Approximate values from a learned model for known or invented materials.

Formula	Functional	Remark	Result
film of trigonal SrGeTeO₆(0001) on cubic InP(110)	ML-r2SCAN+rVV10 with HSE06 band edges	-	valence-band offset (SrGeTeO₆ minus InP) -1.38 eV
film of rock-salt TbN(100) on tetragonal BaTiO₃(110)	ML-r2SCAN+rVV10 with HSE06 band edges	4f levels left out	valence-band offset (TbN minus BaTiO₃) 2.82 eV
film of monoclinic Ga₄GeO₈(001) on cubic RuS₂(100), coincidence cell 2	ML-r2SCAN+rVV10 with HSE06 band edges	-	valence-band offset (Ga₄GeO₈ minus RuS₂) -2.12 eV
film of cubic MnO(100) on trigonal ZrS₂(0001)	ML-r2SCAN+rVV10 with HSE06 band edges	-	valence-band offset (MnO minus ZrS₂) 0.44 eV
film of orthorhombic Ca₂SnO₄(101) on trigonal PtS₂(0001)	ML-r2SCAN+rVV10 with HSE06 band edges	-	valence-band offset (Ca₂SnO₄ minus PtS₂) -0.83 eV
film of cubic MgTe₂(100) on orthorhombic ZnGeN₂(100)	ML-r2SCAN+rVV10 with HSE06 band edges	-	valence-band offset (MgTe₂ minus ZnGeN₂) 1.59 eV
film of rhombohedral KDyS₂(101̄4) on cubic ScNiBi(110)	ML-r2SCAN+rVV10 with HSE06 band edges	4f levels left out	valence-band offset (KDyS₂ minus ScNiBi) -2.79 eV
film of cubic AlAs(110) on cubic CeO₂(110)	ML-r2SCAN+rVV10 with HSE06 band edges	-	valence-band offset (AlAs minus CeO₂) 2.50 eV
Fm-3m LiI(100) on Pmc21 AlGaN2(100) [wurtzite (11-20)]	ML-r2SCAN+rVV10 with HSE06 band edges	-	valence-band offset (LiI minus AlGaN₂) 0.09 eV
P63/mmc MoS2(0001) on P3121 Se(10-10)	ML-r2SCAN+rVV10 with HSE06 band edges	-	valence-band offset (MoS₂ minus Se) -0.27 eV
film of cubic CdTe(110) on hexagonal CuI(101̄0)	ML-r2SCAN+rVV10 with HSE06 band edges	-	valence-band offset (CdTe minus CuI) -0.18 eV
film of hexagonal WS₂(0001) on rhombohedral Sb₂TeSe₂(0001)	ML-r2SCAN+rVV10 with HSE06 band edges	-	valence-band offset (WS₂ minus Sb₂TeSe₂) -0.35 eV